Machine-learning estimates, not calculations

{"formula": "4H-carborundum", "case": "Ni–Ag complex (Ni_{i}–Ag_{Si})", "xc": "ML-HSE", "remark": "shallow levels aren't counted", "transition level below conduction band (-2/-3) [eV]": 0.34}